{"compound": "a-SiO2/(Ti,In)Ox/a-HfO2 (Ti:In = 75:25 in the interlayer)", "method": "ML-DFT-r2SCAN", "remark": "a learned potential made the glass; this method failed a lab check; the HfO2 is largely crystalline", "ΔVth [V]": -0.09}
{"compound": "AlP(110) with an Ag3In overlayer", "method": "ML-DFT-r2SCAN", "interface energy per unit area [J/m2]": 1.0}
{"compound": "Co(0001) on N-ended Ta2N(−12−11) (ε-Fe2N structure)", "method": "ML-r²SCAN+rVV10", "remark": "this method failed a lab check", "work of separation [J/m2]": 3.7}
{"compound": "Sr2YbMgIn4Pt4", "space_group": "I-42d", "method": "ML-DFT-r2SCAN", "predicted band gap [eV]": 0.0}
{"compound": "SrIrSi(412) slab", "space_group": "P2_13", "method": "ML-DFT-r2SCAN", "surface formation energy [J/m2]": 1.2}
{"compound": "amorphous Mg0.46Si0.22Hf0.21In0.11O1.485", "method": "ML-r²SCAN+rVV10", "remark": "a learned potential made the glass", "gravimetric density [g/cm^3]": 5.1}
{"compound": "Cd2ZnSiS4", "space_group": "I-42m", "system": "v_Cd", "method": "ML-DFT-HSE06", "remark": "further charges may be stable", "acceptor ionization energy (0/1−) [eV]": 0.5}
{"compound": "a-SiO2/(Pb,Cs)Ox/a-HfO2 (Pb:Cs = 75:25 in the interlayer)", "method": "ML-DFT-r2SCAN", "remark": "a learned potential made the glass; this method failed a lab check; the HfO2 is largely crystalline", "ΔVth [V]": -1.33}
{"compound": "CaWO4(112) (scheelite structure) with an Os(0001) overlayer", "method": "ML-r²SCAN+rVV10 with HSE06 band edges", "n-type Schottky barrier height [eV]": 1.6}
{"compound": "Ta2Nb2Pd", "space_group": "Fmmm", "system": "(001) surface", "method": "ML-DFT-r2SCAN", "r²SCAN adsorption energy of H [eV]": -0.9}
{"compound": "YAg2SbS4", "space_group": "P2/m", "system": "neutral S vacancy, S-rich", "method": "ML-DFT-r2SCAN", "energy of formation [eV]": 1.8}
{"compound": "TiCu4Al", "space_group": "Cmmm", "system": "(001) surface", "method": "ML-DFT-r2SCAN", "surface formation energy [J/m2]": 1.9}